Neural-network predictions for known or invented materials (not simulated directly)

ordered Mg$_{0.5}$Zn$_{0.5}$S$_{2}$ (010) (No. 14) by ML-DFT (r2SCAN) → ionization energy 5.5 eV
Mg$_{2}$O$_{4}$Ti (110) (No. 139) by ML-r²SCAN+rVV10 → ionization energy 6.6 eV